Learned estimates of DFT results for known or invented materials:

Within ML-r²SCAN, Zn4ZrNi3 (P213) is found to have an ε2^inter(2 eV) of 20.1.

Within ML-r²SCAN, Ca2Ac3Mg9Zn6 (P63/mmc) is found to have an ε2^inter(2 eV) of 16.8.

Within ML-r²SCAN, RhIrCoHo5 (Pbam) is found to have an ε2^inter(2 eV) of 19.5.

Pd2CoW3 (P4/mmm) was studied in ML-r²SCAN, where its ε2^inter(2 eV) equals 28.0.

La4In2Ge3IrPt2 (C2/c) was studied in ML-r²SCAN, where its ε2^inter(2 eV) equals 19.3.

Ga6CaPt5 (Cmmm) was studied in ML-r²SCAN, where its ε2^inter(2 eV) equals 13.3.

Within ML-r²SCAN, TbAl4Ni3Ge2Rh2 (P-4m2) is found to have an ε2^inter(2 eV) of 14.9.

Ca7HfNi7Sn8 (P4mm) was studied in ML-r²SCAN, where its ε2^inter(2 eV) equals 12.8.